Estimated by a model fitted to DFT

{"formula": "P4/mmm MnAl(001) on I4/mcm Ir3Si(001)", "xc": "surrogate r2SCAN+rVV10", "work of separation [J m-2]": 5.21}
{"formula": "cubic FeRh(100) deposited on β′-NbRu(111)", "xc": "surrogate r2SCAN+rVV10", "work of separation [J m-2]": 4.5}